Estimates from a network trained on simulations for real and hypothetical materials:

Formula & Symmetry & Method & Interband ε2 (2 eV) \\
\hline
Cu12Co5In & P-3 & ML-DFT (r2SCAN) & 17 \\